Properties predicted by machine learning

Ca6IrGe2 (I-4m2) was studied in ML-DFT-r2SCAN, where its ρλ product along the best axis equals 36 ×10⁻¹⁶ Ω m².
Tm2O3(0001) (P3_121) (from the bulk band edges) was studied in ML-DFT-HSE06 (remark: 4f levels left out), where its electron affinity χ equals 1.2 eV.
Within ML-DFT-r2SCAN, MgTa5Ti7Nb2Al2 (I4mm) is found to have a K/G of 2.6.
Within ML-DD-RSH-CAM, Li on Be's site in Ag2BeSiSe4 (I-4) (remark: further charges may be stable) is found to have a (0/−) thermodynamic transition level below the conduction band edge of 2.4 eV.
Within ML-r2SCAN+rVV10, CsInSn4Se10 (C2/m) is found to have a net magnetization of 0.00 μ_B/atom.
KSmP2Se6 (P2_1) was studied in ML-DFT-r2SCAN, where its mass density equals 4.3 g/cm³.
Within ML-DFT-r2SCAN, NiP2O6 (Pmna) is found to have a birefringence magnitude of 0.04.
VGaSi2 (C2) was studied in ML-DFT-r2SCAN, where its energy change from FM to the most stable non-FM ordering equals -1 meV per magnetic atom.